* crystalline Ni3Al in contact with amorphous HfO2, interfacial oxygen 4.5 nm⁻²: ML-r2SCAN meta-GGA (remark: a learned potential made the glass) work of separation W_sep without relaxation 3.2 J m⁻²
* amorphous La56S25Ga19 oxide: ML-r²SCAN+rVV10 (remark: a learned potential made the glass) modulus of elasticity 68 GPa
* Gd3CsF10 in Pnma: ML-r2SCAN meta-GGA hole effective mass 23 m_e
* LuBr3 in P63/m, (10-10) surface plane: ML-r2SCAN meta-GGA surface energy 0.1 J m⁻²
* SnZrSe3 in P21/m: ML-r²SCAN+rVV10 bare plasma frequency ω_pl 0.8 eV
* Bi4Fe15As2O30 in Pbcm: ML-r²SCAN+U m_e* 5 m_e
* monolayer ZrNCl in contact with Hf(0001): ML-r²SCAN+rVV10 with HSE06 band edges (remark: this method failed a lab check) n-type barrier height -0.2 eV
* AgGeNH3Br3 in Cc: ML-HSE06 hybrid DFT formation enthalpy -0.5 eV per atom
* PdErS in P-62m: ML-r2SCAN meta-GGA (remark: 4f levels left out) estimated band gap 0.0 eV
* I-43m Li3NbO4(110) on I-42d SiO2(001): ML-r²SCAN+rVV10 with HSE06 band edges hole barrier from Li3NbO4 into SiO2 1.1 eV
* glassy Si0.61Y0.32La0.07O1.8: ML-HSE06 hybrid DFT (remark: a learned potential made the glass) estimated E_g including tail states 5.8 eV
* Ga3RuHo in Pm-3m: ML-r²SCAN+rVV10 (remark: 4f levels left out) estimated band gap 0.0 eV
* Pr5Si2O17Se3F in P-1, Cl_{O} center: ML-HSE06 hybrid DFT (remark: further charges may be stable; 4f levels left out) (+/0) thermodynamic transition level above the valence band edge 2.6 eV
* Sr2TaAs3 in C2/c, interstitial Ta: ML-HSE06 hybrid DFT (remark: further charges may be stable) (0/-) thermodynamic transition level above the valence band edge 1.0 eV
* TaNb3Mo8 in Immm, (011) surface: ML-DFT (PBEsol) workfunction 3.9 eV
* glassy Si0.64Sr0.21Y0.15O1.72: ML-r²SCAN+rVV10 (remark: a learned potential made the glass) formation energy E_f -3.2 eV per atom